Estimates for ideal, clean interfaces

| Formula | Functional | Work of separation per unit area [J/m^2] |
|---|---|---|
| AlInN₂(010) [Pmc2₁] [wurtzite (10-10)]/AgCd₂GaS₄(110) [Pmn2₁] junction | estimated r2SCAN+rVV10 | 1.1 |